Q: What does ML-r²SCAN+rVV10 give for pyrochlore Ir2Ca2O7?
A: The formation enthalpy is -1.83 eV per atom.

Task: estimate the ML-DFT-r2SCAN result for SnAc2O2Se3 [Pnma, #62].
Answer: direction-averaged coefficient of linear thermal expansion (CLTE) at 300 K 13.4 ×10⁻⁶ K⁻¹

Q: What does ML-r²SCAN+rVV10 with HSE06 band edges give for a film of YH2 (111) on CaPdF6 (11-20) (remark: this method failed a lab check)?
A: The electron barrier height is 0.94 eV.

Task: estimate the ML-DFT-r2SCAN result for Pd5RhMg6 [Cmmm, #65].
Answer: electrical resistivity at 300 K 4.49 μΩ cm

Q: What does ML-r²SCANh give for Ca8Se5Te2 [I4/mmm, #139]?
A: The formation enthalpy is -2.06 eV per atom.

Q: What does ML-r²SCAN, quasi-harmonic to first order give for RhNi7Ga8Zn4 [Pnma, #62]?
A: The mean linear thermal expansion coefficient at 300 K from r2SCAN is 14.0 ×10⁻⁶ K⁻¹.

Q: What does ML-DFT-r2SCAN give for Co15Ni2Pd [P-62m]?
A: The bulk modulus B is 216 GPa.

Q: What does ML-r²SCAN+rVV10 with HSE06 band edges give for a film of Au (111) on KZnF3 (110) (remark: this method failed a lab check)?
A: The electron barrier height is 2.44 eV.